Surrogate-model predictions

At the estimated r2SCAN+rVV10 level, F-43m ZnSe(111)B with an Im-3m Ta(110) overlayer (remark: this method failed a lab check: work of separation) shows a work of separation per unit area of 2.42 J m⁻².
At the estimated r2SCAN+rVV10 level, Fm-3m PbS(111) with a Pnma K2SO4(001) overlayer shows a work of separation per unit area of 0.44 J m⁻².
At the estimated r2SCAN+rVV10 level, Fm-3m Pt(100) with a Pm-3m Pd3Sn(111) overlayer shows a work of separation per unit area of 3.56 J m⁻².
According to estimated r2SCAN+rVV10, F-43m InAs(111)A with a R-3m PtCoO2(0001) overlayer (remark: this method failed a lab check: work of separation) has a work of separation per unit area of 3.75 J m⁻².
At the estimated r2SCAN+rVV10 level, Cmcm Pd3S(111) on Pnma BaH2(001) (remark: this method failed a lab check: work of separation) shows a work of separation per unit area of 1.93 J m⁻².
At the estimated r2SCAN+rVV10 level, Pm-3m ScPt(110) with a Pm-3m PrMg(110) overlayer shows a work of separation per unit area of 2.12 J m⁻².
According to estimated r2SCAN+rVV10, R-3 BaSnF6(01-12) with a Cmcm Fe3Al2Si4(010) overlayer (remark: this method failed a lab check: work of separation) has a work of separation per unit area of 1.79 J m⁻².
According to estimated r2SCAN+rVV10, Im-3m Fe(110) with a P63/mmc Cr2AlC(10-10) overlayer has a work of separation per unit area of 3.21 J m⁻².